formula, space group, case, theory, energy to exchange two nearby atoms [eV]
Y3MgN3, P4/mmm, "paired Mg-on-Y and Y-on-Mg antisites, charge: 0", ML-r²SCAN, 1.88
In2TeS4, I4/m, "paired In-on-Te and Te-on-In antisites, charge: 0", ML-r2SCAN+rVV10, 2.07
IrTaO4, C2/m, "paired Ir-on-Ta and Ta-on-Ir antisites, charge: 0", ML-r²SCAN, 0.61
Ag2RhY6, P42/mnm, "paired Ag-on-Rh and Rh-on-Ag antisites, charge: 0", ML-r²SCAN, 0.07
CaPtSi2, Cmcm, "paired Ca-on-Si and Si-on-Ca antisites, charge: 0", ML-r²SCAN, 2.98
Na3As, Cmcm, "paired Na-on-As and As-on-Na antisites, charge: 0", ML-r²SCAN, 2.49
NaNi2Al, P63/mmc, "paired Ni-on-Na and Na-on-Ni antisites, charge: 0", ML-r²SCAN, 2.00
Aurivillius-phase CaBi2Nb2O9, -, "paired Bi-on-Ca and Ca-on-Bi antisites, charge: 0", ML-r²SCAN, 0.84